crystal; space group; functional; Pugh's ductility index (B/G)
NiGeO3; R-3; ML-r²SCAN+U; 2.07
Ir2W; I4/mmm, No. 139; ML-r²SCAN; 1.64
RbRu2P4O14; P-1, No. 2; ML-r²SCAN; 1.53
V2NiS6; C2/m, No. 12; ML-r²SCAN+rVV10; 1.75
Ru4TiP2; P4_2/mnm, No. 136; ML-r²SCAN; 3.05
CdLaSbSe; R-3m, No. 166; ML-r²SCAN+rVV10; 2.54
In2CuPt2NiZr3; Pnma, No. 62; ML-r²SCAN; 2.50
Ti3RhPd2Sn3; P-62m; ML-r²SCAN; 2.97
Y4As2PO; P2/m, No. 10; ML-r²SCAN+rVV10; 1.52
Ca2CoBa8N8; Pmna, No. 53; ML-r²SCAN; 2.08
Ga2Rh2La; P4/nmm, No. 129; ML-r²SCAN; 3.88
Rh11FeIn6; C2/m, No. 12; ML-r²SCAN; 2.59
Ba5La; Cmmm; ML-r²SCAN; 1.62
Rh7In8La; R3m, No. 160; ML-r²SCAN; 2.87
ordered Ba1.5Ca0.5Sn; Ibam, No. 72; ML-r²SCAN; 1.74
Sc2S3; Immm, No. 71; ML-r²SCAN+rVV10; 1.62